# Estimates from a network trained on simulations for real and hypothetical materials

Ti3Nb5 (space group Cmmm)
functional: ML-DFT (r2SCAN)
ρ × λ (best axis): 6.1 ×10⁻¹⁶ Ω m²

Nd2CuGa3Al4 (space group P-4m2)
functional: ML-DFT (r2SCAN)
ρ × λ (best axis): 31 ×10⁻¹⁶ Ω m²

La4ScZnFeRu2 (space group Fdd2)
functional: ML-DFT (r2SCAN)
ρ × λ (best axis): 25 ×10⁻¹⁶ Ω m²

Ba2Sr3Y2 (space group C2/m)
functional: ML-DFT (r2SCAN)
ρ × λ (best axis): 44 ×10⁻¹⁶ Ω m²

Pd3GeP7 (space group P2_1/m)
functional: ML-DFT (r2SCAN)
ρ × λ (best axis): 25 ×10⁻¹⁶ Ω m²

Sr2Au4InAl3 (space group P-4m2)
functional: ML-DFT (r2SCAN)
ρ × λ (best axis): 11 ×10⁻¹⁶ Ω m²

Ti4NBi2 (space group I4/m)
functional: ML-DFT (r2SCAN)
ρ × λ (best axis): 19 ×10⁻¹⁶ Ω m²

Sr2CaZn2 (space group P4/mbm)
functional: ML-DFT (r2SCAN)
ρ × λ (best axis): 17 ×10⁻¹⁶ Ω m²

Sc3PtIn3Sn2 (space group P-62m)
functional: ML-DFT (r2SCAN)
ρ × λ (best axis): 19 ×10⁻¹⁶ Ω m²

LaMg2Ga (space group Pnma)
functional: ML-DFT (r2SCAN)
ρ × λ (best axis): 45 ×10⁻¹⁶ Ω m²

ScPtCr4 (space group P21/c)
functional: ML-r2SCAN+rVV10
ρ × λ (best axis): 25 ×10⁻¹⁶ Ω m²

Y2PtAgFe4 (space group Amm2)
functional: ML-DFT (r2SCAN)
ρ × λ (best axis): 18 ×10⁻¹⁶ Ω m²